ML estimates for known or invented materials (not simulated directly).

## Cu2NiSeS2 (space group Imm2), Cu/Se site exchange, charge: 0
ML-r2SCAN+rVV10 results
total energy change on exchanging the positions of two nearby atoms: 1.56 eV